Calculated results with some random noise added

Task: estimate the approximate HSE result for antisite nitrogen on the boron sublattice in h-boron nitride in P63/mmc, No. 194 (remark: N_B(+2) may not be converged).
Answer: transition level above valence band (+2/+1) 0.25 eV

Task: estimate the approximate HSE result for the nitrogen-lanthanum pair (N(O)–La(Hf)) in ferroelectric orthorhombic hafnium dioxide.
Answer: transition level above valence band (+1/0) 2.05 eV